Estimates, from a fitted model

# ML-estimated C_44 [GPa]; ML-estimated thermal conductivity k [W/(cm K)]; ML-estimated Debye temperature [K]; ML-estimated bulk modulus K [GPa]
manganese disilicide (MnSi2), 117, 0.103, 730, 150
EuTi0.96Nb0.04O3, 108, 0.0382, 530, 190
Al0.94Ga0.06, 31.9, 1.28, 430, 77
Ho2 O7 Zr2, 92, 0.0192, 520, 170
cadmium monochloride (CdCl), 10.3, 0.0127, 160, 23
Ba5 Cd4, 12.7, 0.127, 140, 18
Cd1 Ge1 Rb2 (space group No. 194), 6.5, 0.0088, 140, 15